Machine-learning estimates, not calculations

ML-estimated HSE06 hybrid DFT gives Sb(Si)-Naᵢ in Si a binding energy for (Sb(Si)-Naᵢ)•• formed from Sb(Si)• + Naᵢ• (energy cost of separating the pair) of -0.39 eV.
surrogate HSE06 hybrid DFT predicts that Mo(Hf)-Feᵢ in o-HfO₂ in Pca2₁, orthorhombic has a binding energy for Fermi level at the host's own trapped hole's level (energy cost of separating the pair) of -1.28 eV.
ML-HSE06 hybrid DFT predicts that Hf(C)-O(C) in zinc-blende CSi has a binding energy for neutral defects (energy cost of separating the pair) of 1.57 eV.